Y2GaAgZn (P2/m) / ML-DFT (r2SCAN) / imaginary part of the interband dielectric function at 1.25 eV: 27.1
Ge₄MgNi₂Pd₂Zr₂ (Cm) / ML-DFT (r2SCAN) / universal anisotropy index A^U: 0.240
CoInO₃ (R3̄) / ML-r2SCAN+rVV10 / energy separation between the two highest valence bands: 0.008 eV
MgNNb (P4/nmm) / ML-DFT (r2SCAN) / single-crystal elastic constant C66: 120.9 GPa
PtTa₃V₈ (Fm3̄m) / ML-DFT (r2SCAN) / R at λ = 450 nm: 58.9 %
AlK₂P₂S₇ (C2/m) / ML-DFT (r2SCAN) / r2SCAN band gap before spin-orbit correction: 2.63 eV
Co₄La₇NdO₂₄Ti₄ (Amm2) / ML-r2SCAN+U and HSE06 / electronic polarizability αe: 56.7 Å³ per formula unit
Mn16CuTe14Ir7Se2 (P-3m1) / ML-DFT (r2SCAN) / bare conduction-electron plasma energy Ep: 1.74 eV